Approximate values from a learned model for possibly hypothetical materials (not simulated directly).

When Ba3Ge2O21Si4Ti3 (space group P4bm, No. 100) is calculated with ML-r²SCANh, the total (electronic + ionic) dielectric constant is 13.